Calculated results with some random noise added

- α-quartz SiO2, first-neighbour pair formed by the Hf_Si substitutional defect and Hf substituting for Si: approximate HSE06 E_B (neutral) -0.13 eV
- 2H-MoS2 (P63/mmc), complex of substitutional N on the S site and one N atom in place of a host S atom at nearest-neighbour separation: approximate HSE06 (remark: N_S–N_S(-2) has its parts in two layers) stabilization energy of the pair in N_S(-1) + N_S(-1) → N_S–N_S(-2) -0.11 eV
- tantalum nitride (TaN) (#187), vanadium–vacancy pair moving on the Ta sublattice, WC-type: approximate DFT (r2SCAN) ΔE_m for migration in the (0 0 1) plane 3.41 eV
- HfZrO4 (Pc), V_O-V_Zr complex, an ordered alloy: approximate HSE06 (remark: the host may rearrange around v_O–v_Zr(+2); a lower state of v_O–v_Zr(+2) may be missing; the host may rearrange around v_O–v_Zr(+1)) energy of the +2/+1 transition above the valence band top 1.35 eV
- BAs (F-43m), P migration by the vacancy mechanism, zinc-blende, on As's site, paired with a vacancy of As, charge -1, unpaired electrons: 2: approximate HSE06 (remark: In r2SCAN the search met a form with two or more host atoms on other elements' sites, 4.1 eV under the path's top) rate-limiting migration barrier (in all three dimensions) 5.89 eV
- wurtzite GaN, As on N's site next to Ca on Ga's site: approximate HSE06 (remark: As_N–Ca_Ga can rearrange into a lower defect) binding energy (attraction positive) for As_N(+1) + Ca_Ga(+1) + h⁺ → As_N–Ca_Ga(+3) 1.62 eV
- SrTiO3 (I4/mcm), interstitial Cu diffusion, tetragonal, charge +1: approximate r2SCAN migration barrier (in all three dimensions) 1 eV
- wurtzite ZnO, Cl_O-Na_Zn pair: approximate HSE06 (remark: a level of Na_Zn may be missing) energy lowering upon pairing, Cl_O(+1) + Na_Zn(-1) → Cl_O–Na_Zn(0) 0.67 eV
- h-BN, complex of a C_B substitution and a Mg atom occupying a B site: approximate HSE06 binding energy (Fermi level at the valence band's top) 0.03 eV
- orthorhombic Si2N2O, complex of substitutional P on the Si site and P on the Si sublattice at nearest-neighbour separation: approximate HSE06 binding energy evaluated at mid-gap -0.72 eV
- 4H-SiC (P63mc), O_C-V_C complex: approximate HSE06 location of ε(+4/+2) above the valence band edge 0.22 eV
- rutile TiO2, Na in interstitial configuration with charge +1: approximate r2SCAN hopping barrier for long-range diffusion (along [0 0 1]) 0.18 eV